{"formula": "WTe2(001) on NaYS2(10-14)", "xc": "ML-r2SCAN+rVV10", "remark": "this method failed a lab check", "ideal work of separation [J m-2]": 0.32}
{"formula": "CuAlSe2(103) on BaCu2Se2(001)", "xc": "ML-r2SCAN+rVV10", "remark": "this method failed a lab check", "ideal work of separation [J m-2]": 1.19}
{"formula": "Pna21 CdP2(110) on P63mc BeO(11-20)", "xc": "ML-r2SCAN+rVV10", "remark": "this method failed a lab check", "ideal work of separation [J m-2]": 0.37}
{"formula": "Cr(110) on MgGa2O4(110) [Fd-3m]", "xc": "ML-r2SCAN+rVV10", "remark": "this method failed a lab check", "ideal work of separation [J m-2]": 2.52}
{"formula": "I-42d ZnSnP2(100) on F-43m InP(100)", "xc": "ML-r2SCAN+rVV10", "remark": "this method failed a lab check", "ideal work of separation [J m-2]": 2.04}
{"formula": "HfB2(10-11) on Sr2NI(0001)", "xc": "ML-r2SCAN+rVV10", "remark": "this method failed a lab check", "ideal work of separation [J m-2]": 0.37}
{"formula": "FePt(001) on Cu(110), lattice match 4", "xc": "ML-r2SCAN+rVV10", "remark": "this method failed a lab check", "ideal work of separation [J m-2]": 3.74}
{"formula": "BaF2(111) on CsAuCl3(112)", "xc": "ML-r2SCAN+rVV10", "remark": "this method failed a lab check", "ideal work of separation [J m-2]": 0.26}
{"formula": "Ba2ZnAs2(110) on Te(10-10)", "xc": "ML-r2SCAN+rVV10", "remark": "this method failed a lab check", "ideal work of separation [J m-2]": 0.77}
{"formula": "Na2S(110) on Ga2S3(010)", "xc": "ML-r2SCAN+rVV10", "remark": "this method failed a lab check", "ideal work of separation [J m-2]": 0.81}
{"formula": "P42/mnm RuO2(100) on Fd-3m Si(100), fit 2", "xc": "ML-r2SCAN+rVV10", "remark": "this method failed a lab check", "ideal work of separation [J m-2]": 3.49}
{"formula": "OsAl2(001) on AlN(10-10)", "xc": "ML-r2SCAN+rVV10", "remark": "this method failed a lab check", "ideal work of separation [J m-2]": 2.25}
{"formula": "P63/mmc TiSe(10-10) on Pm-3m MgAu(110)", "xc": "ML-r2SCAN+rVV10", "remark": "this method failed a lab check", "ideal work of separation [J m-2]": 1.17}
{"formula": "cubic TaN(100) on BeTe(110)", "xc": "ML-r2SCAN+rVV10", "remark": "this method failed a lab check", "ideal work of separation [J m-2]": 0.86}
{"formula": "NiSb(10-11) on SiGe(110)", "xc": "ML-r2SCAN+rVV10", "remark": "this method failed a lab check", "ideal work of separation [J m-2]": 2.30}
{"formula": "FeNi3(110) on Rh2S3(010)", "xc": "ML-r2SCAN+rVV10", "remark": "this method failed a lab check", "ideal work of separation [J m-2]": 2.93}
{"formula": "PaOBr3(001) on Y2Si2O7(010)", "xc": "ML-r2SCAN+rVV10", "remark": "this method failed a lab check", "ideal work of separation [J m-2]": 0.37}
{"formula": "ZrRu(110) on PtAl(100)", "xc": "ML-r2SCAN+rVV10", "remark": "this method failed a lab check", "ideal work of separation [J m-2]": 3.52}
{"formula": "SrCO3(101) on RbPrSe2(0001)", "xc": "ML-r2SCAN+rVV10", "remark": "this method failed a lab check", "ideal work of separation [J m-2]": 0.33}
{"formula": "Fm-3m Rh(110) on Ia-3 Y2O3(110)", "xc": "ML-r2SCAN+rVV10", "remark": "this method failed a lab check", "ideal work of separation [J m-2]": 2.14}
{"formula": "KF(100) on Si(111)", "xc": "ML-r2SCAN+rVV10", "remark": "this method failed a lab check", "ideal work of separation [J m-2]": 0.63}
{"formula": "rhombohedral Al2O3(0001) on Er2O2Se(0001)", "xc": "ML-r2SCAN+rVV10", "remark": "this method failed a lab check", "ideal work of separation [J m-2]": 1.56}
{"formula": "In4Se3(010) on MgGeP2(001)", "xc": "ML-r2SCAN+rVV10", "remark": "this method failed a lab check", "ideal work of separation [J m-2]": 0.78}
{"formula": "Hf(0001) on Sr4P2O(001)", "xc": "ML-r2SCAN+rVV10", "remark": "this method failed a lab check", "ideal work of separation [J m-2]": 1.39}